Estimated by a model fitted to DFT

* P-3m1 SrMg2N2(0001) on R-3 BiI3(0001): ML-estimated r2SCAN+rVV10 work of separation 0.3 J/m²
* Pm-3m ScF3(110) on I-42d CuGaSe2(110): ML-estimated r2SCAN+rVV10 work of separation 0.8 J/m²